Estimates, from a fitted model

Columns: ML-estimated band gap [eV]; ML-estimated ΔH_f [eV/atom]; ML-estimated Young's modulus [GPa]
Ba2YbSb0.75Nb0.25O6 3.68, -3.1, 178
ZnSe0.86Te0.14 2.37, -0.8, 74
YSeInO2 2.26, -2.5, 103
Ge0.95Bi0.05SSe 2.25, -0.37, 29.7
BaTi0.92Zr0.08O3 3.26, -3.5, 183
Na2SiNiO4 (R-3) 4.05, -2.3, 98
Rb0.1K0.9LaTiO4 4.07, -3.3, 138
Nd0.15Ba3.85Ge3S9Br2 2.85, -1.5, 39.3